Properties predicted by machine learning.

[ML-hybrid DFT (HSE06)] BaBrF [P4/nmm, no. 129]: estimated band gap = 6.18 eV
[ML-hybrid DFT (HSE06)] Y3RhPt2ZnIn2 [P-3m1]: estimated band gap = 0.00 eV